These calculated values have been blurred a little, so none is exact

compound  symmetry  case  method  remark  result
monoclinic HfO2  -  V_O defect directly beside a vacancy left by a missing O atom  approximate HSE06  -  ε(+2/+1) − E_V 3.95 eV
rutile SnO2  -  Mg on Sn's site  approximate HSE06  the host may rearrange around Mg_Sn(+1)  transition level above valence band (+1/0) 0.04 eV
α-Al2O3  -  Hf on Al's site next to a vacancy of Al  approximate HSE06  -  ε(-2/-3) − E_V 8.3 eV
wurtzite GaN  P63mc  1NN complex of Li substituting for Ga with one Zn atom in place of a host Ga atom  approximate HSE06  the host may rearrange around Li_Ga–Zn_Ga(+1); a lower state of Li_Ga–Zn_Ga(+1) may be missing; the host may rearrange around Li_Ga–Zn_Ga(0)  position of the +1/0 level above the VBM 0.45 eV
monoclinic ZrO2  P21/c  Nb_Zr-Sr_Zr complex  approximate HSE06  -  position of the -2/-3 level above the VBM 4.75 eV
diamond cubic Si  Fd-3m  B_Si substitutional defect with In occupying one Si site as its nearest neighbour  approximate HSE06  -  transition level above valence band (-1/-2) 0.57 eV
cubic BN  -  C on B's site next to S on N's site  approximate HSE06  C_B–S_N(0) can rearrange into a lower defect; C_B–S_N can rearrange into a lower defect  +1/0 level relative to the VBM 4.72 eV
Hf0.5Zr0.5O2 in hafnia's polar orthorhombic form, with Hf and Zr in alternate (001) planes  -  C_O-La_Zr complex  approximate HSE06  the host may rearrange around C_O–La_Zr(+5); C_O–La_Zr(+5) may not be converged; the host may rearrange around C_O–La_Zr(+3)  +5/+3 thermodynamic level (from VBM) 2.8 eV